Surrogate-model predictions for materials that may not exist (not first-principles results)

When Sb on S's site in ZnAlCrS4 (space group P3m1) is calculated with an ML model of the study of a defect (r2SCAN+rVV10, against HSE06's band edges) (remark: further charges may be stable), the defect formation energy (DFE) with EF at the center of the band gap, under defect-favoring growth conditions is 1.96 eV. When a Te vacancy in ZnBe₄Te₅ (zinc beryllium telluride) (space group R3m) (in the growth that favours it most) is calculated with ML-r2SCAN+rVV10 with HSE06 band edges (remark: further charges may be stable), the formation energy for EF in the middle of the band gap is 2.34 eV. When Al vacancy in CdAlAsSe (space group R3m) (in the growth that favours it most) is calculated with ML-r2SCAN with HSE06 band edges (remark: further charges may be stable), the formation energy for EF in the middle of the band gap is 3.16 eV. When an interstitial Cu atom in tantalum pentoxide (Ta₂O₅) (space group C2/m) is calculated with an ML model of the study of a defect (r2SCAN, against HSE06's band edges) (remark: further charges may be stable), the defect formation energy (DFE) with EF at the center of the band gap, under defect-favoring growth conditions is 0.16 eV.